Estimates for ideal, clean interfaces

Calculations on Sc(0001) on LaPO4(001) (monazite structure) with surrogate r2SCAN+rVV10 (remark: this method failed a lab check: a work of adhesion's change between two substrates) yield a work of separation of 1.46 J/m².

Calculations on I41/amd WB(001) on Im-3m V(111) with surrogate r2SCAN+rVV10 yield a work of separation of 4.87 J/m².

Calculations on LaRu₂(111) on Pt₂B(0001) with surrogate r2SCAN+rVV10 yield a work of separation of 3.31 J/m².

With surrogate r2SCAN+rVV10, we obtain for R3m NiS(11-20) on P6/mmm La10Si8O3(10-10) a work of separation of 2.04 J/m².

Calculations on Pt₂Ge(101̄0) on TaSi₂(101̄0) with surrogate r2SCAN+rVV10 yield a work of separation of 3.76 J/m².

With surrogate r2SCAN+rVV10, we obtain for TiW(111) [bcc (111)] on Cu₃Al(100) a work of separation of 3.48 J/m².

With surrogate r2SCAN+rVV10, we obtain for LaMg(100) on BaCu₄S₃(010) (remark: this method failed a lab check: work of separation) a work of separation of 1.44 J/m².

Calculations on Pm-3m PrHg(100) on Cm InGa3N4(010) [wurtzite (11-20)] with surrogate r2SCAN+rVV10 (remark: this method failed a lab check: work of separation) yield a work of separation of 3.08 J/m².